Learned estimates of DFT results for real and hypothetical materials (not first-principles results):

We ran ML-HSE06 on monoclinic SmV2ZnIn2O9 in Pm, no. 6 (remark: without LO-TO splitting) and found that its top zone-centre optical mode is 730 cm^-1.

We ran ML-r²SCAN on rhombohedral LiTlZr2S4 in R-3m, no. 166 (remark: without LO-TO splitting) and found that its top zone-centre optical mode is 351 cm^-1.